Estimated by a model fitted to DFT

Calculations on diffusion of interstitial vanadium in monoclinic hafnium oxide (P2_1/c) (2+ charge state) with ML-r2SCAN yield a migration barrier of 2.82 eV.